Machine-learning estimates (not calculations)

At the ML-r²SCAN+U+rVV10 level, the (120) surface plane of CuSO$_4$ (Pnma, no. 62) shows a VBM depth below vacuum of 8.09 eV.
At the ML-r²SCAN+rVV10 level, the (102) surface of MgBaCd2S4 (I-42m) shows a VBM depth below vacuum of 5.57 eV.
At the ML-r²SCAN+rVV10 level, the (001) surface of SrCaScO3Cl (P4/nmm) shows a VBM depth below vacuum of 6.63 eV.
According to ML-r²SCAN+rVV10, the (100) surface plane of K$_2$CdSnTe$_2$S$_2$ (C2, no. 5) has a VBM depth below vacuum of 5.43 eV.
At the ML-r²SCAN+rVV10 level, the (010) surface of BaYAuSe3 (P21/m) shows a VBM depth below vacuum of 4.16 eV.
According to ML-r²SCAN+rVV10, the (110) surface plane of MgInAsTe (Pmn2$_1$, no. 31) has a VBM depth below vacuum of 5.55 eV.
According to ML-r²SCAN+rVV10, the (001) surface plane of SrCu$_2$O$_4$ (Fmmm, no. 69) has a VBM depth below vacuum of 5.36 eV.
At the ML-DFT (r2SCAN) level, the (100) surface plane of Ba$_2$In$_2$O$_5$ (P2$_1$/m, no. 11) shows a VBM depth below vacuum of 5.31 eV.
According to ML-r²SCAN+rVV10, the (11-1) surface of Rb6S5F2 (P1) has a VBM depth below vacuum of 3.15 eV.
According to ML-DFT (r2SCAN), the (111) surface plane of Ba$_3$B$_2$PN$_3$ (Ia-3, no. 206) has a VBM depth below vacuum of 2.71 eV.
At the ML-DFT (r2SCAN) level, the (1-10) surface plane of RbZnBP$_2$O$_8$ (P-1, no. 2) shows a VBM depth below vacuum of 6.82 eV.
At the ML-r²SCAN+rVV10 level, the (10-3) surface plane of Au$_2$BiAsSe$_2$ (P2$_1$, no. 4) shows a VBM depth below vacuum of 5.13 eV.
According to ML-r²SCAN+U, the (10-1) surface plane of MgV$_2$O$_6$ (C2/m, no. 12) has a VBM depth below vacuum of 8.18 eV.
According to ML-DFT (r2SCAN), the (101) surface plane of Ca$_{10}$Au$_3$Sc$_4$GaAl$_2$As$_{10}$ (C2, no. 5) has a VBM depth below vacuum of 3.68 eV.
At the ML-DFT (r2SCAN) level, the (102) surface plane of Ce$_3$InS$_6$ (P2$_1$2$_1$2, no. 18) shows a VBM depth below vacuum of 4.33 eV.
At the ML-r²SCAN+rVV10 level, the (100) surface plane of GaCa$_2$Br$_5$ (I4/mcm, no. 140) shows a VBM depth below vacuum of 6.54 eV.